Estimates, from a fitted model

ML-estimated lattice parameter [Å]:
YPb (Pm-3m) = 4.034
EuAg2GeSi (#139) = 4.384
Sr3CuC2O7F3 (P32) = 7.23
CeCoMg (P-62m) = 7.57
YAs2Au (#129) = 3.962
VSnSe2 (#139) = 3.536
Ba0.7Pb0.3SnO3 (#221) = 4.715
Al0.97Ga0.03P (#186) = 4.394
Pd0.95SeAs0.05 (#194) = 7.02
Y0.99Eu0.01OCl (#129) = 3.941
GaHgS3Cu (F-43m) = 5.870
Ni45Ge5Mn40.62In9.38 (#225) = 7.36
SrNdFeZnO5 (P4mm) = 3.814
Ga2Se3O9 (#176) = 8.00
Y2Mg (#139) = 4.182
Ba8Ge3Sb5 (I4/mmm) = 8.17
MgTa4Os (#216) = 7.98
Li2H6Os (Fm-3m) = 6.82
PtYb4As (#216) = 9.09
Eu2LuO3FeP (P4/nmm) = 3.969
Sr3Pd2 (R-3) = 9.96
RbSnI2Br (#221) = 5.801
Cs2Rb2TeO5 (#136) = 8.85
AuNi4Gd (#216) = 6.120